Approximate values from a learned model for materials that may not exist

When Sr2SnAsP (space group P21/m) is calculated with ML-r²SCAN+rVV10, the effective hole mass for density of states calculations is 1.37 m_0.